# Learned estimates of DFT results for real and hypothetical materials (not simulated directly)

H3Ge2As4 in No. 61; ML-r2SCAN+rVV10; effective hole mass: 0.99 m_e
BeTe in No. 186, hydrogen interstitial defect; ML-r2SCAN with HSE06 band edges (remark: further charges may be stable); acceptor level (-1/0) above Ev: 0.74 eV
Bi2Se2NO3 in No. 14, temperature: 300; ML-DFT (r2SCAN); lattice contribution to the thermal conductivity at room temperature (directional average, single isotope per element, r2SCAN + BTE): 0.82 W/mK
PtSe2 in No. 14; ML-r2SCAN+rVV10 (remark: without LO-TO splitting); top zone-centre optical mode: 233 cm-1
Ta2MnV2NiO12 in No. 36, (110) facet; ML-r2SCAN+U+rVV10; ionization energy: 6.68 eV
Ba3As2 in No. 62; ML-DFT (r2SCAN); bulk modulus B: 30.3 GPa
AgCu3Al4Te8 in P1, interstitial H; an ML model of the study of a defect (r2SCAN+rVV10, against HSE06's band edges) (remark: further charges may be stable); defect formation enthalpy at mid-gap EF under the growth conditions most favourable to the defect: 1.24 eV
Fm-3m HfN(100) on Fm-3m MgO(100), fit 2; ML-r2SCAN+rVV10 with HSE06 band edges (remark: this method failed a lab check); ΦBn: 1.72 eV
Er3(LaO3)Te3 in P-1; ML-DFT (r2SCAN); conduction-band effective mass: 0.90 m_e
InNbO4 in No. 63, interstitial oxygen; ML-r2SCAN with HSE06 band edges (remark: further charges may be stable); donor level (0/+1) above Ev: 1.51 eV
diamond-structured C (111)/Cu3Au (111) interface; ML-r2SCAN+rVV10 with HSE06 band edges; ΦBn: 3.82 eV
6H-SiC (0001) with a PdSi overlayer; ML-DFT (r2SCAN); interface energy: 1.59 J/m2
RbAl3Sn2F18 in No. 156; ML-DFT (r2SCAN); modulus of rigidity (G): 23.2 GPa
Ra2As2O5 in No. 14, at 300 K; ML-DFT (r2SCAN); lattice thermal conductivity without isotope scattering: 1.13 W/mK
La5Ge3N9 in Aea2, (010) surface; ML-DFT (r2SCAN); ionization energy: 3.05 eV
SrLaInO4 in No. 36; ML-r2SCAN+rVV10; estimated electronic band gap: 3.37 eV
Ca2Lu3GaNiPd9 in No. 148, neutral calcium vacancy, Ca-rich; ML-r2SCAN+rVV10; ΔEf: 2.79 eV
CsCoInCl6 in No. 5; ML-r2SCAN+U+rVV10; effective hole mass: 9.3 m_e
MnPt (001)/Sb2TeSe2 (0001) Schottky contact; ML-r2SCAN+rVV10 with HSE06 band edges (remark: this method failed a lab check); ΦBn: -0.25 eV
amorphous Si63Zr37 oxide; ML-r2SCAN+rVV10 (remark: a learned potential made the glass); tensile modulus: 75 GPa
BiZr/a-HfO2 interface; ML-DFT (r2SCAN) (remark: a learned potential made the glass); work per unit area to separate the interface without relaxation: 1.39 J/m2
Rh5ZnSb2 in No. 140; ML-r2SCAN+rVV10; bulk modulus B: 200 GPa
LiTa3B8 in No. 191; ML-DFT (r2SCAN); Drude plasma energy ħΩ_p: 4.64 eV
CuPd(110) on YF3(001) (β-YF3 structure); ML-r2SCAN+rVV10 with HSE06 band edges; ΦBn: 4.82 eV
C4H14Br4N2Pb in P-1; ML-hybrid DFT (HSE06); estimated electronic band gap: 3.33 eV
BaCaMgAsP in Cmc21; ML-r2SCAN+rVV10; bulk modulus B: 46.4 GPa
Y2Zr2O in P4/mmm, (100) surface; an ML model of the study of adsorption in HSE06 (starting from r2SCAN's structures); ΔE_ads(CO) at the HSE06 level: -3.70 eV
F-43m GaSb(110) on I4/mcm SrS2(112); ML-r2SCAN+rVV10 with HSE06 band edges; valence band offset Ev(GaSb) − Ev(SrS2): 1.05 eV
CaZnBi2O5 in No. 5; ML-PBE0 (remark: without LO-TO splitting); top zone-centre optical mode: 610 cm-1
La8MgCo4 in No. 12; ML-DFT (r2SCAN); bulk modulus B: 31.8 GPa
CsNbO2F2 in No. 68; ML-hybrid DFT (HSE06); estimated electronic band gap: 4.08 eV
Rh2W4O15 in No. 2, (1-10) facet; ML-DFT (r2SCAN); adsorption energy E_ads of H at the r2SCAN level: -1.34 eV